Estimated by a model fitted to DFT

When CuInTe2(001) [I-42d] on a LiAlSi(100) [F-43m] substrate is calculated with estimated r2SCAN+rVV10, the W_sep is 2 J m-2.
When CoGe2(111) [Cmce] on a MnPt(110) [P4/mmm] substrate is calculated with estimated r2SCAN+rVV10, the W_sep is 3 J m-2.
We ran estimated r2SCAN+rVV10 on Pm-3m TmAu(110) on P6/mmm YGa2(0001) and found that its W_sep is 2.4 J m-2.
We ran estimated r2SCAN+rVV10 on AgIn5Se8(001) [P-42m] on a ZnGa2O4(100) [Fd-3m] substrate and found that its W_sep is 0.6 J m-2.
When I-42m V3S(110) on Pm-3m NbO(100) is calculated with estimated r2SCAN+rVV10, the W_sep is 3.2 J m-2.
When NiB(110) [Cmcm] on a Mo2N(001) [I4_1/amd] substrate is calculated with estimated r2SCAN+rVV10, the W_sep is 3.7 J m-2.
We ran estimated r2SCAN+rVV10 on P63/mmc Mg(10-10) on Pnma NdRhO3(100) (remark: this method failed a lab check: work of separation) and found that its W_sep is 3.2 J m-2.
We ran estimated r2SCAN+rVV10 on MgAl2O4(110) [Fd-3m] on a Sr2ZnN2(001) [I4/mmm] substrate and found that its W_sep is 1.3 J m-2.